Estimated by a model fitted to DFT

According to ML-r²SCAN+rVV10, I4/mcm V5Si3(110) on P6/mmm YB2(11-20) has a work of separation per unit area of 3.5 J m⁻².
According to ML-r²SCAN+rVV10, the TiSi (001)/TaTe₂ (20-1) interface has a work of separation per unit area of 1.3 J m⁻².
According to ML-r²SCAN+rVV10, the InP (110)/KrF₂ (112) interface has a work of separation per unit area of 3.8 J m⁻².
According to ML-r²SCAN+rVV10, the Ir₂P (100)/NiB (111) interface has a work of separation per unit area of 5.4 J m⁻².
According to ML-r²SCAN+rVV10, the Ta₂AlC (0001)/ErMg (110) interface has a work of separation per unit area of 3.5 J m⁻².
According to ML-r²SCAN+rVV10, the YAg (111)/NiSi₂ (111) interface has a work of separation per unit area of 2.5 J m⁻².
According to ML-r²SCAN+rVV10, I4/mcm Zr2Ni(110) on R-3m CsICl2(01-12) (remark: this method failed a lab check: work of separation) has a work of separation per unit area of 2.8 J m⁻².
At the ML-r²SCAN+rVV10 level, AgMg (110)/thortveitite-structured Sc₂Si₂O₇ (110) (remark: this method failed a lab check: a work of adhesion's change between two substrates) shows an interface separation energy of 0.9 J m⁻².
According to ML-r²SCAN+rVV10, Al (111)/M′-fergusonite-structured YTaO₄ (010) (remark: this method failed a lab check: a work of adhesion's change between two substrates) has an interface separation energy of 0.8 J m⁻².
At the ML-r²SCAN+rVV10 level, Fm-3m NdSe(100) on Pnnm CuSe2(101) shows a work of separation per unit area of 1.6 J m⁻².
At the ML-r²SCAN+rVV10 level, the Hf (10-11)/ThTe (110) interface shows a work of separation per unit area of 2.4 J m⁻².
According to ML-r²SCAN+rVV10, the BaSi₂O₅ (100)/NaCl (100) interface has a work of separation per unit area of 0.3 J m⁻².
According to ML-r²SCAN+rVV10, the Ba₂PCl (10-14)/NaScO₂ (10-14) interface has a work of separation per unit area of 0.5 J m⁻².
According to ML-r²SCAN+rVV10, Fm-3m Ca(110) on I4/mcm Ta2B(001) has a work of separation per unit area of 2.2 J m⁻².
At the ML-r²SCAN+rVV10 level, the ScPt (111)/Co₂MnSi (211) interface shows a work of separation per unit area of 3.6 J m⁻².
At the ML-r²SCAN+rVV10 level, the NbAu₂ (10-10)/Se (10-10) interface (remark: this method failed a lab check: work of separation) shows a work of separation per unit area of 3.1 J m⁻².
According to ML-r²SCAN+rVV10, Ru(0001) on WO2(111) (tugarinovite structure) (remark: this method has passed no lab check, and failed one on pairs that react) has an interface separation energy of 2.8 J m⁻².
At the ML-r²SCAN+rVV10 level, the CuAu (101)/Pt₂Si (100) interface shows a work of separation per unit area of 2.7 J m⁻².
According to ML-r²SCAN+rVV10, the Zn (0001)/ZrTe (10-11) interface has a work of separation per unit area of 1.8 J m⁻².
At the ML-r²SCAN+rVV10 level, I4/mmm Bi2O2Se(112) on I4/mmm BaO2(110) shows a work of separation per unit area of 0.6 J m⁻².
At the ML-r²SCAN+rVV10 level, I4/mcm W2B(001) on I4/mmm Sr2TiO4(001) (remark: this method failed a lab check: work of separation) shows a work of separation per unit area of 1.4 J m⁻².
At the ML-r²SCAN+rVV10 level, the CuAu (110)/hexagonal CdS (10-10) interface (remark: this method failed a lab check: work of separation) shows a work of separation per unit area of 1.2 J m⁻².
According to ML-r²SCAN+rVV10, the HfTe₂ (0001)/ErAs (100) interface has a work of separation per unit area of 0.5 J m⁻².
According to ML-r²SCAN+rVV10, I-4 Ni3P(101) on Fd-3m MgCu2(111) has a work of separation per unit area of 3 J m⁻².
According to ML-r²SCAN+rVV10, Sr (001)/CrB-structured YSi (111) (remark: this method has passed no lab check, and failed one on pairs that react) has an interface separation energy of 1.1 J m⁻².
According to ML-r²SCAN+rVV10, the LaH₂ (110)/ThNiSn (110) interface (remark: this method failed a lab check: work of separation) has a work of separation per unit area of 1.3 J m⁻².
At the ML-r²SCAN+rVV10 level, the TmTl (110)/WN (0001) interface shows a work of separation per unit area of 4 J m⁻².
At the ML-r²SCAN+rVV10 level, the Sc₃InN (110)/TaB (001) interface shows a work of separation per unit area of 3 J m⁻².
At the ML-r²SCAN+rVV10 level, Fm-3m NiSi2(110) on P2/c InTaO4(110) (remark: this method failed a lab check: work of separation) shows a work of separation per unit area of 1.4 J m⁻².
At the ML-r²SCAN+rVV10 level, P-3m1 HfTe2(0001) on R-3m CuRhO2(01-12) (remark: this method failed a lab check: work of separation) shows a work of separation per unit area of 0.7 J m⁻².
At the ML-r²SCAN+rVV10 level, the SrHg (100)/TaAs (103) interface shows a work of separation per unit area of 1.8 J m⁻².
According to ML-r²SCAN+rVV10, the In (110)/Rh₂P (110) interface has a work of separation per unit area of 2.5 J m⁻².